Estimates, from a fitted model

Caption: Na2NiC2 unit cell. ML-estimated direct band gap: 1.97 electronvolts.